Estimated by a model fitted to DFT

formula & symmetry & case & functional & E$_{bind}$ (positive if bound) for n-type limit, E$_F$ = E$_c$ [eV] \\
\hline
HfO$_2$ & Pca2$_1$ & vanadium at an interstitial site complexed with a strontium-on-hafnium substitution & ML-HSE & -0.41 \\